To the reader: each result here is what a machine-learned model estimates the named functional would give, not a calculation or measurement. Some random noise has been added.

If ML-predicted HSE06 is used for B at an interstitial site as a nearest neighbour of one Cu atom in place of a host Ge atom in SiGe (F-43m) (remark: all defects neutral), the resulting defect-defect binding energy is about 3.6 eV.
The binding energy (energy released when two neutral defects form a neutral pair) that ML-predicted HSE06 assigns to Cr at a site normally held by Ge and Al at a site normally held by Ge side by side in SiGe is about 0.3 eV.
Here the interstitial-to-cluster binding energy for a cluster of three Bi substituted next to a vacancy in germanium after capturing the Nb interstitial (remark: all defects neutral) is given by ML-predicted HSE06 as 1.9 eV.
Q: What is the ML-predicted HSE06 neutral-pair binding energy for Hf substituting for Ge and a single S interstitial on neighbouring sites in germanium? A: 2.2 eV.
ML-predicted HSE06 puts the pair dissociation energy (energy needed to split the neutral pair into isolated neutral defects) for a complex of N on the Ge sublattice and B at an interstitial site at nearest-neighbour separation in germanium at about 3.9 eV.
